At the ML-r²SCAN+rVV10 level, a (011̄2) slab of trigonal intermetallic Ti₂Rh₃Mo₄ [P3̄m1] shows a WF of 4.43 eV. At the ML-r2SCAN level, 80SiO<sub>2</sub>–14TiO<sub>2</sub>–6MgO glass (mol%) (remark: a learned potential made the glass) shows a predicted band gap Eg including band-tail states of 3.29 eV. According to ML-r2SCAN, Ga2CoRhSb2 [Ibam] has a predicted band gap of 0.00 eV. According to ML-HSE06, trigonal SrGeSeO₆ [P312] has a high-frequency relative permittivity of 3.19. At the ML-r²SCAN with HSE06 band edges level, a substitutional lanthanum impurity at the calcium site in orthorhombic Ba₃CaSi₂ (barium calcium silicide) [Ibam] (optimal growth conditions for forming the defect) (remark: further charges may be stable) shows a ΔHf (EF = E_VBM + Eg/2) of -0.18 eV. According to ML-HSE06, monoclinic RhBrCl₂ [C2/m] has a predicted band gap of 2.75 eV. At the ML-r2SCAN level, tetragonal intermetallic Rh₂AuIn [P4/mmm] shows a ΔHf of -0.20 eV per atom. According to ML-r2SCAN, trigonal K₃Gd(BO₃)₂ [P3̄m1] has an effective mass of electrons of 0.61 mₑ. At the ML-HSE06 level, CdRuPtAuF12 [P2/c] shows a predicted band gap of 2.33 eV. At the ML-r2SCAN level, monoclinic Mg₂ZrO₄ (magnesium zirconium oxide) [C2/c] shows a high-frequency relative permittivity of 3.46. According to ML-r2SCAN, orthorhombic Sr₃SiCl₂ [Cmcm] (remark: without LO-TO splitting) has a highest-frequency Γ mode without LO–TO splitting of 275 cm-1. According to ML-r²SCAN+rVV10, VN(100)/Cr₃C₂(100) (remark: this method failed a lab check) has a work of separation W_sep of 3.66 J m-2. According to ML-r²SCAN with HSE06 band edges, a substitutional tin impurity at the vanadium site in tetragonal BiVO₄ (bismuth orthovanadate) [I4₁/amd] (optimal growth conditions for forming the defect) (remark: further charges may be stable) has a ΔHf (EF = E_VBM + Eg/2) of 1.38 eV. At the ML-r2SCAN level, a (111) slab of cubic Pt₃Rh₃Ge₄ (platinum rhodium germanide) [Im3̄m] shows a WF of 4.88 eV. According to ML-r2SCAN, amorphous As48Mg23Ti18Y11 oxide (remark: a learned potential made the glass) has a ΔE_form of -2.58 eV per atom. According to ML-r2SCAN, a HfSi₂ contact to ZnSe(110) has an interface energy E_int of 0.34 J m-2. According to ML-r²SCAN+rVV10, monolayer ZrS3 on Ag(100) has an unrelaxed work of separation W_sep of 0.77 J m-2. At the ML-r2SCAN level, TaCoIrIn [F-43m] shows a bulk modulus of 218 GPa. At the ML-r²SCAN+rVV10 level, SnS₂(0001)/AlAs(110) (remark: this method failed a lab check) shows a work of separation W_sep of 0.25 J m-2. According to ML-r²SCAN+U, trigonal Ga₂Mo₄O₉ (gallium molybdenum oxide) [P3̄] has a bulk modulus of 206 GPa. According to ML-r²SCAN+rVV10 with HSE06 band edges, 1L MoSSe (S side down) supported on Td-WTe₂ (remark: this method failed a lab check) has a ΦBn of 0.33 eV. At the ML-r²SCAN+U level, SrSc2Cu2O6 [I4/mmm] shows a predicted band gap of 1.31 eV. According to ML-r2SCAN, orthorhombic intermetallic Ti₄Mg₃Ga [Pmmm] has a ħω_p of 2.56 eV. At the ML-r²SCAN+U level, Fe8O9(OH)6 [C2] (at 300 K) shows a lattice thermal conductivity κ_pure of isotopically pure material of 8.1 W/(m·K).